Estimated by a model fitted to DFT

surrogate r2SCAN+rVV10 gives P4_2/mnm CrO2(101)/I4/mmm In(001) an ideal work of separation of 1.5 J m-2.
surrogate r2SCAN+rVV10 predicts that C2/m Al2O3(100)/P-4m2 InGaSb2(001) [zincblende (100)] has an ideal work of separation of 0.4 J m-2.